compound	symmetry	case	method	remark	result
Ba3CaSi2	Ibam, orthorhombic	niobium substitutional on silicon (Nb_{Si})	ML-r²SCAN with HSE06 band edges	further charges may be stable	donor level (0/+1) above Ev 0.2 eV
Mg2NiCoZn2	C2/m, monoclinic	-	ML-HSE06	-	estimated energy gap 0.0 eV